Formula; Functional; Remark; Result
SrAu2O4(112) with a CuAlTe2(110) overlayer; ML-r²SCAN+rVV10 with HSE06 band edges; -; VBO (CuAlTe2 − SrAu2O4) 1.53 eV
R-3m RbPrSe2(10-14) on F-43m BeSe(110); ML-r²SCAN+rVV10 with HSE06 band edges; 4f levels left out; VBO (RbPrSe2 − BeSe) 0.59 eV
PtP2(110) with a TiO2(112) (I41/amd) overlayer; ML-r²SCAN+rVV10 with HSE06 band edges; -; VBO (TiO2 − PtP2) -2.57 eV
I-4 ZnIn2Se4(001) on Fd-3m C(100); ML-r²SCAN+rVV10 with HSE06 band edges; -; VBO (ZnIn2Se4 − C) 0.18 eV